Machine-learning estimates, not calculations

Q: What does ML-predicted HSE06 give for Be on Si's site next to N on O's site in α-quartz SiO2 (P3221) (remark: shallow levels aren't counted)?
A: The transition level above valence band (+1/0) is 2.08 eV.

Task: estimate the surrogate hybrid DFT (HSE06) result for O on Si's site next to interstitial vanadium (V, which isn't a vacancy) in diamond cubic Si (Fd-3m) (remark: shallow levels aren't counted).
Answer: E(1+/0) - E$_{VBM}$ 0.81 eV

Q: What does ML-HSE06 give for the Ti_Mg-N_i complex in rock-salt MgO (remark: shallow levels aren't counted)?
A: The thermodynamic +4/+3 level above the valence band is 0.13 eV.

Task: estimate the ML-HSE06 result for the C_Sn-Cl_O complex in rutile SnO2 (remark: shallow levels aren't counted).
Answer: +3/+2 level, VBM-referenced 0.26 eV

Q: What does ML-estimated HSE06 give for P on Zr's site next to interstitial O in monoclinic ZrO2 (remark: shallow levels aren't counted)?
A: The -1/-3 thermodynamic level (from VBM) is 4.5 eV.

Q: What does estimated HSE06 give for Sr on Hf's site next to Te on O's site in monoclinic HfO2 (P21/c) (remark: shallow levels aren't counted)?
A: The transition level above valence band (+2/0) is 1.88 eV.

Q: What does ML-predicted HSE06 give for a complex of Ti substituting for Ga and Mo occupying one Ga site at nearest-neighbour separation in β-Ga2O3 (remark: shallow levels aren't counted)?
A: The transition level for +1/0 relative to the VBM is 3.53 eV.

Q: What does surrogate HSE06 give for Cl on N's site next to Li on Ga's site in α-GaN (remark: shallow levels aren't counted)?
A: The transition level above valence band (+1/0) is 0.36 eV.

Task: estimate the ML-predicted HSE06 result for a tantalum-on-lanthanum substitution adjacent to vanadium in an interstitial position in rhombohedral perovskite lanthanum aluminate (remark: shallow levels aren't counted).
Answer: transition level above valence band (0/-1) 4.76 eV

Task: estimate the estimated HSE06 result for Mo at an Al site beside Ge at an Al site in θ-Al2O3 (C2/m) (remark: shallow levels aren't counted).
Answer: ε(+1/-1) above the valence band maximum 5.03 eV

Q: What does ML-predicted HSE06 give for arsenic at a boron site paired with a carbon atom occupying a nitrogen site in zinc-blende BN (remark: shallow levels aren't counted)?
A: The ε(+1/0) − E_V is 4.68 eV.

Q: What does estimated HSE06 give for the Li_Cd-V_Cd complex in zinc-blende CdTe (remark: shallow levels aren't counted)?
A: The ε(-1/-3) − E_V is 0.96 eV.

Task: estimate the ML-predicted HSE06 result for a complex of zirconium on the scandium site and interstitial carbon in bixbyite Sc2O3 (remark: shallow levels aren't counted).
Answer: thermodynamic charge transition level (+3/+2) from the valence band 2.61 eV

Q: What does estimated HSE06 give for a complex of carbon on the calcium site and a sodium interstitial in fluorite CaF2 (remark: shallow levels aren't counted)?
A: The transition level above valence band (+4/+3) is 0.28 eV.

Task: estimate the ML-estimated HSE06 result for the Mn_Al-Se_N pair in wurtzite AlN (remark: shallow levels aren't counted).
Answer: 0/-1 level, VBM-referenced 5.33 eV

Task: estimate the estimated HSE06 result for an aluminum atom occupying a silicon site paired with lithium in place of one silicon atom in 3C-SiC (remark: shallow levels aren't counted).
Answer: transition level above valence band (-2/-3) 1.62 eV

Q: What does estimated HSE06 give for substitutional Al on the Zn site and the N interstitial on neighbouring sites in zinc-blende ZnS (F-43m) (remark: shallow levels aren't counted)?
A: The E(+1/0) − E_VBM is 0.7 eV.

Task: estimate the surrogate HSE06 result for Nb at a site normally held by Zn and a single Se atom replacing O on neighbouring sites in wurtzite ZnO (remark: shallow levels aren't counted).
Answer: thermodynamic +3/+2 level above the valence band 1.45 eV

Q: What does ML-HSE06 give for Zr in place of one Si atom beside Hf on the Si site in beta-Si3N4 (P63/m) (remark: shallow levels aren't counted)?
A: The E(0/-1) − E_VBM is 4.07 eV.

Task: estimate the estimated HSE06 result for Sn on In's site next to W on In's site in zinc-blende InP (remark: shallow levels aren't counted).
Answer: transition level for +2/+1 relative to the VBM 1.05 eV

Task: estimate the ML-predicted HSE06 result for the nearest-neighbour pair of the Lu_La substitutional defect and substitutional Te on the O site in hexagonal La2O3 (P-3m1) (remark: shallow levels aren't counted).
Answer: (-1/-2) level measured from the valence band maximum 5.18 eV

Task: estimate the ML-HSE06 result for the Mg_C-F_i complex in diamond (remark: shallow levels aren't counted).
Answer: E(-2/-3) − E_VBM 4.91 eV

Task: estimate the ML-predicted HSE06 result for a complex of a Ga_Ce substitution and a N interstitial in fluorite CeO2 (remark: shallow levels aren't counted).
Answer: (0/-1) level measured from the valence band maximum 2.44 eV

Task: estimate the ML-HSE06 result for the Na_Ga-S_As pair in zinc-blende GaAs (remark: shallow levels aren't counted).
Answer: ε(0/-1) referenced to the valence band edge 0.07 eV

Task: estimate the estimated HSE06 result for Si on S's site next to W on Mo's site in bulk 2H-MoS2 (remark: shallow levels aren't counted).
Answer: transition level above valence band (-1/-2) 1.38 eV

Task: estimate the estimated HSE06 result for an extra, interstitial Cu atom beside Ga substituting for Ge in tetragonal GeO2 (remark: shallow levels aren't counted).
Answer: E(+2/+1) − E_VBM 0.36 eV

Q: What does estimated HSE06 give for Be on the In site next to Sc on the In site in bixbyite In2O3 (remark: shallow levels aren't counted)?
A: The (0/-1) level measured from the valence band maximum is 1.24 eV.

Task: estimate the surrogate HSE06 result for a C_O substitution paired with an In_Be substitution in wurtzite BeO (remark: shallow levels aren't counted).
Answer: +3/+2 charge-state transition energy above the VBM 1.92 eV

Q: What does ML-HSE06 give for a nearest-neighbor pair of F replacing an As atom and a Be atom occupying an Al site in zinc-blende AlAs (F-43m) (remark: shallow levels aren't counted)?
A: The +1/-1 ionization level above the VBM is 1.39 eV.

Task: estimate the surrogate HSE06 result for the nearest-neighbour pair of an interstitial Fe atom and the Re-on-Hf substitution in Hf0.5Zr0.5O2 in hafnia's polar orthorhombic form, with Hf and Zr in alternate (001) planes (remark: shallow levels aren't counted).
Answer: position of the +2/+1 level above the VBM 3.33 eV

Task: estimate the surrogate HSE06 result for substitutional Mn on the Ge sublattice paired with an extra, interstitial O atom in germanium (remark: shallow levels aren't counted).
Answer: E(0/-1) − E_VBM 0.54 eV

Task: estimate the estimated HSE06 result for beryllium substituting for titanium paired with substitutional zinc on the titanium sublattice in rutile (TiO2) (remark: shallow levels aren't counted).
Answer: thermodynamic 0/-1 level above the valence band 0.72 eV